Neural-network predictions for known or invented materials (not simulated directly):

We ran ML-r2SCAN+U shifted to the HSE06 gap on Cs2LaF4Br2 (space group P-1) and found that its double refraction for 589 nm light is 0.44. When Bi6TiO8(VO4)2 (space group C2) is calculated with ML-r2SCAN shifted to the HSE06 gap, the double refraction for 589 nm light is 0.081. When K2Zn(SeO3)2 (space group R-3m) is calculated with ML-r2SCAN+U shifted to the HSE06 gap, the double refraction for 589 nm light is 0.171. We ran ML-r2SCAN+rVV10 shifted to the HSE06 gap on Ra2SeS (space group R-3m) and found that its double refraction for 589 nm light is 0.0035. We ran ML-r2SCAN+rVV10 shifted to the HSE06 gap on CaHCl3 (space group Pna21) and found that its double refraction for 589 nm light is 0.066. We ran ML-r2SCAN+rVV10 shifted to the HSE06 gap on C8H14F3TmS (space group P-1) and found that its double refraction for 589 nm light is 0.108. When Fr2AuAs (space group Cmcm) is calculated with ML-r2SCAN+rVV10 shifted to the HSE06 gap, the double refraction for 589 nm light is 1.04. We ran ML-r2SCAN shifted to the HSE06 gap on RaGeF6 (space group R-3) and found that its double refraction for 589 nm light is 0.0080. We ran ML-r2SCAN+rVV10 shifted to the HSE06 gap on Pb3S2Cl2 (space group C2/m) and found that its double refraction for 589 nm light is 0.38. When Fe3(VO4)2(O2)4 (space group P1) is calculated with ML-r2SCAN+U shifted to the HSE06 gap, the double refraction for 589 nm light is 0.245. We ran ML-r2SCAN shifted to the HSE06 gap on Ca4GaON3 (space group Pbca) and found that its double refraction for 589 nm light is 0.058. When AgBi6O4(AsO4)4 (space group P-1) is calculated with ML-r2SCAN shifted to the HSE06 gap, the double refraction for 589 nm light is 0.27. When TlScTe2 (space group R-3m) is calculated with ML-r2SCAN+rVV10 shifted to the HSE06 gap, the double refraction for 589 nm light is 0.29. We ran ML-r2SCAN+rVV10 shifted to the HSE06 gap on MgPbCl4 (space group C2/m) and found that its double refraction for 589 nm light is 0.093. We ran ML-r2SCAN shifted to the HSE06 gap on LaMg2VO6 (space group Pnma) and found that its double refraction for 589 nm light is 0.050. We ran ML-r2SCAN shifted to the HSE06 gap on Hf2Pt2AlSb (space group I-42d) and found that its double refraction for 589 nm light is 0.088. When LiTlGeS2 (space group C2/m) is calculated with ML-r2SCAN+rVV10 shifted to the HSE06 gap, the double refraction for 589 nm light is 0.52. When RbLiPaIn4S9 (space group P-4) is calculated with ML-r2SCAN+rVV10 shifted to the HSE06 gap, the double refraction for 589 nm light is 0.103. We ran ML-r2SCAN+U+rVV10 shifted to the HSE06 gap on KCoSnMo2Br10 (space group P-1) and found that its double refraction for 589 nm light is 0.157. When Ge13Al4Sb2Si2O28 (space group C2/m) is calculated with ML-r2SCAN+U shifted to the HSE06 gap, the double refraction for 589 nm light is 0.100. When CaHBr3 (space group Pna21) is calculated with ML-r2SCAN+rVV10 shifted to the HSE06 gap, the double refraction for 589 nm light is 0.079. When Rb3CuMo2O8 (space group P-3m1) is calculated with ML-r2SCAN shifted to the HSE06 gap, the double refraction for 589 nm light is 0.097. When Mn4Ge7 (space group P-4c2) is calculated with ML-r2SCAN shifted to the HSE06 gap, the double refraction for 589 nm light is 0.43. We ran ML-r2SCAN+rVV10 shifted to the HSE06 gap on Ge13H9V2Se3ReS (space group P-1) and found that its double refraction for 589 nm light is 0.59.